Predictions of a model fitted to DFT for possibly hypothetical materials (not first-principles results):

Task: estimate the ML-DFT-r2SCAN result for Nb2Ir2GaSb (R-3m, no. 166).
Answer: zero point energy 31.4 meV/atom